These calculated values have been blurred a little, so none is exact

formula	space group	case	functional	remark	reaction energy gain for Nb_Hf(+1) + v_Hf(-4) → Nb_Hf–v_Hf(-3) [eV]
monoclinic HfO2	P21/c	Nb_Hf-V_Hf pair	approximate HSE06	Nb_Hf–v_Hf can rearrange into a lower defect; v_Hf(-4) may not be converged	1.37